Surrogate-model predictions

ML-HSE06 predicts that a complex of one Re atom in place of a host Si atom and Sn on the Si sublattice at nearest-neighbour separation in α-quartz SiO2 (remark: shallow levels aren't counted) has a ε(-1/-2) referenced to the valence band edge of 7.15 eV.
ML-estimated HSE06 gives Si on In's site next to Ta on In's site in bixbyite In2O3 a binding energy with pair and constituents neutral of -0.09 eV.
ML-HSE06 predicts that a complex of iron on the zinc site and an iron atom at an interstitial site in wurtzite ZnO (space group P63mc) has a binding energy (positive if they attract) (between neutral defects) of 0.48 eV.
surrogate HSE06 gives a complex of C substituting for O and a Si_O substitution in θ-Al2O3 (remark: shallow levels aren't counted) a transition level above valence band (-2/-4) of 6.1 eV.
estimated HSE06 predicts that a Be interstitial beside substitutional Zr on the Hf sublattice in monoclinic HfO2 (space group P21/c) (remark: shallow levels aren't counted) has a distance of the 0/-1 level below the conduction band of 0.3 eV.
ML-HSE06 gives manganese replacing a gallium atom paired with sulfur at a nitrogen site in wurtzite GaN (space group P63mc) a binding energy (positive if they attract) (Fermi level at mid-gap) of 0.85 eV.
ML-HSE06 predicts that a complex of niobium at an aluminum site and silicon at an aluminum site in wurtzite AlN (space group P63mc) (remark: shallow levels aren't counted) has a +1/0 level, VBM-referenced of 4.74 eV.
ML-predicted HSE06 gives a vacant Y site directly beside Cu at an interstitial site in bixbyite Y2O3 a binding energy when E_F lies at mid-gap of 2.83 eV.